Surrogate-model predictions for real and hypothetical materials.

compound & method & remark & interlayer separation energy [J m⁻²] \\
\hline
VNi$_{2}$TeSe bilayer & ML-r2SCAN+rVV10 & this method failed a lab check & 0.39 \\
ZrTe bilayer & ML-r2SCAN+rVV10 & this method failed a lab check & 0.49 \\
bilayer V2NiSe4 & ML-r2SCAN+rVV10 & this method failed a lab check & 0.38 \\
B$_{2}$Te$_{2}$O$_{9}$ bilayer & ML-r2SCAN+rVV10 & this method failed a lab check & 0.43 \\
SnI$_{4}$ bilayer & ML-r2SCAN+rVV10 & this method failed a lab check & 0.18 \\
NbTe$_{4}$I bilayer & ML-r2SCAN+rVV10 & this method failed a lab check & 0.28 \\
MgIn$_{2}$Te$_{4}$ bilayer & ML-r2SCAN+rVV10 & this method failed a lab check & 0.24 \\
RbRe$_{2}$O$_{4}$F$_{7}$ bilayer & ML-r2SCAN+rVV10 & this method failed a lab check & 0.29 \\